ML-r²SCAN+U predicts that monoclinic BaV8O18 (#13) has a bulk modulus of 86 GPa.